Calculated results with some random noise added

SiC, As substituting Si and migrating via a Si vacancy [-2], 4H, unpaired electrons: 1
functional: approximate r2SCAN
migration barrier (within the (0 0 1) plane): 3.04 eV

β-Ga2O3, substitutional F on the O sublattice diffusing with a O vacancy [+1]
functional: approximate HSE06
migration barrier (along [0 1 0]): 3.56 eV

Y2O3 (Ia-3), Fe_Y bound to a nearest-neighbour Y vacancy [-3], bixbyite, unpaired electrons: 5
functional: approximate r2SCAN
migration enthalpy (in all three dimensions): 2.13 eV

fluorite CaF2, Ga in interstitial configuration in the +3 charge state
functional: approximate r2SCAN
remark: r2SCAN's barrier changed by -0.60 eV from the smaller supercell to the larger, so it may not be converged in the cell's size
long-range migration barrier (in all three dimensions): 1.7 eV

AlN (P63mc), Si hopping via vacancies, wurtzite, on Al's site, paired with a vacancy of Al, charge -2
functional: approximate HSE06
energy barrier for diffusion (excluding formation) (within the (0 0 1) plane): 3.75 eV

InGaAs2 (P-4m2), interstitial P atoms [+1], ordered zinc-blende
functional: approximate r2SCAN
migration barrier (within the (0 0 1) plane): 0.63 eV

SrTiO3, +1 state of Ru_int, tetragonal, unpaired electrons: 1
functional: approximate r2SCAN
remark: The search reached its limit of time before it had tried every likely hop, so a lower path is likelier than usual; The lowest form's or the saddle's largest moves, in the smaller cell and then in HSE06, add up to over 0.8 Å, so HSE06's value is less sure
diffusion barrier (in all three dimensions): 1.77 eV

SiO2, diffusing Sn interstitials carrying total charge +2, α-quartz
functional: approximate r2SCAN
remark: The lowest form's or the saddle's largest moves, in the smaller cell and then in HSE06, add up to over 0.8 Å, so HSE06's value is less sure
kinetic barrier to long-range diffusion (along [0 0 1]): 0.86 eV